* Nb3Sr on amorphous ZrO2 with 2 O/nm² between them: ML-r²SCAN (remark: a learned potential made the glass) unrelaxed Wad 3.16 J/m2
* glassy (Al2O3)0.46(GeO2)0.54: ML-r²SCAN with HSE06's shift (remark: a learned potential made the glass; this method failed a lab check) predicted Tauc-plot optical bandgap 4.62 eV